Estimated by a model fitted to DFT

formula & theory & remark & work of separation [J/m^2] \\
\hline
C2/m Pt3Si(110) on P63/mmc Ru(10-11) & surrogate r2SCAN+rVV10 & - & 4.61 \\
NaI(100) (Fm-3m) on Cs2HgO2(001) (I4/mmm) & surrogate r2SCAN+rVV10 & - & 0.21 \\
ZnSe2(100) (Pa-3) on CdSe(110) (F-43m) & surrogate r2SCAN+rVV10 & - & 0.41 \\
PrH2(111) (Fm-3m) on CaF2(111) (Fm-3m) & surrogate r2SCAN+rVV10 & this method failed a lab check: work of separation & 0.99 \\
Fm-3m PtSn2(110) on Fm-3m MgO(100) & surrogate r2SCAN+rVV10 & this method failed a lab check: work of separation & 0.43 \\
P63/mmc Co(0001) on Fm-3m BaF2(110) & surrogate r2SCAN+rVV10 & this method failed a lab check: work of separation & 0.42 \\
F-43m GaAs(110) on F-43m DyNiSb(110) & surrogate r2SCAN+rVV10 & - & 1.29 \\
BaS(100) (Fm-3m) on SrSe(100) (Fm-3m) & surrogate r2SCAN+rVV10 & - & 0.95 \\
Cs(110) (Im-3m) on Pd3S(001) (Cmcm) & surrogate r2SCAN+rVV10 & - & 1.29 \\
Li(110) on MgWO4(010) (wolframite structure) & surrogate r2SCAN+rVV10 & this method failed a lab check: a work of adhesion's change between two substrates & 1.24 \\
berlinite-structured AlPO4(10−12) with a Ca(111) overlayer & surrogate r2SCAN+rVV10 & this method failed a lab check: a work of adhesion's change between two substrates & 1.66 \\
Fm-3m NaF(100) on P21/c TaON(100) & surrogate r2SCAN+rVV10 & - & 0.35 \\
I4/mcm Fe2B(211) on Pm-3n Nb3Au(100) & surrogate r2SCAN+rVV10 & - & 4.05 \\
Nb(110) on WO3(−101) (monoclinic tungsten trioxide structure) & surrogate r2SCAN+rVV10 & this method failed a lab check: a work of adhesion's change between two substrates & 1.88 \\
Fm-3m ScB12(110) on Fd-3m LiGa(110) & surrogate r2SCAN+rVV10 & - & 2.54 \\
I4/mmm NbGa3(001) on Cmce BaSiN2(010) & surrogate r2SCAN+rVV10 & this method failed a lab check: work of separation & 0.57 \\
I4/m Ta4N5(001) on Cmcm VB(010) & surrogate r2SCAN+rVV10 & - & 3.24 \\
GeO2(10-11) (P3121) on MgWO4(010) (P2/c) & surrogate r2SCAN+rVV10 & - & 0.8 \\
P-3m1 NiTe2(0001) on Fm-3m Rb2O(100) & surrogate r2SCAN+rVV10 & this method failed a lab check: work of separation & 0.46 \\
P63/mmc Zr2InN(0001) on P42/mnm IrO2(100) & surrogate r2SCAN+rVV10 & - & 6.16 \\
V(110) (Im-3m) on Dy2O3(110) (Ia-3) & surrogate r2SCAN+rVV10 & this method failed a lab check: work of separation & 2.25 \\
Hf5Si3(10-10) (P63/mcm) on RbPrSe2(10-14) (R-3m) & surrogate r2SCAN+rVV10 & this method failed a lab check: work of separation & 1.42 \\
NbIr3(100) (Pm-3m) on AgIn5Se8(001) (P-42m) & surrogate r2SCAN+rVV10 & this method failed a lab check: work of separation & 2.35 \\
PdTe2(0001) (P-3m1) on Tl2PtCl6(111) (Fm-3m) & surrogate r2SCAN+rVV10 & this method failed a lab check: work of separation & 0.36 \\
P-31c Ti3O(10-10) on R-3m PtTe(0001) & surrogate r2SCAN+rVV10 & - & 2.31 \\
P2/c ScNbO4(110) on Cmc21 BaZnF4(010) & surrogate r2SCAN+rVV10 & - & 0.72 \\
LaPt2(110) (Fd-3m) on Ba3As2O8(01-12) (R-3m) & surrogate r2SCAN+rVV10 & this method failed a lab check: work of separation & 1.3 \\
VRh3(100) (Pm-3m) on LaSe(100) (Fm-3m) & surrogate r2SCAN+rVV10 & - & 2.64 \\
Rh(110) (Fm-3m) on YSi2(101) (I41/amd) & surrogate r2SCAN+rVV10 & - & 5.36 \\
LaGa2(0001) (P6/mmm) on TmAu(111) (Pm-3m) & surrogate r2SCAN+rVV10 & - & 2.43 \\
SrRuO3(010) (Pnma) on CoGe2(111) (Cmce) & surrogate r2SCAN+rVV10 & - & 2.25 \\
PdGa(111) (P213) on Mo3Si(111) (Pm-3n) & surrogate r2SCAN+rVV10 & - & 4.19 \\